| formula | symmetry | method | remark | result |
|---|---|---|---|---|
| amorphous Si0.57Al0.29Ba0.11P0.03O1.37N0.26 | - | ML-r²SCAN+rVV10 | a learned potential made the glass | E_form -2.74 eV atom⁻¹ |
| hydrogen in rhodium at 800 K | - | ML-r2SCAN meta-GGA | - | Gibbs free energy of grain boundary segregation -0.37 eV |
| PbBe2(PO4)2 | P21/c | ML-HSE06 hybrid DFT | - | estimated electronic band gap 6.15 eV |
| amorphous Si60Al40 oxynitride with 45% N | - | ML-r²SCAN with HSE06's shift | a learned potential made the glass; this method failed a lab check | estimated optical gap E_opt from Tauc extrapolation 5.20 eV |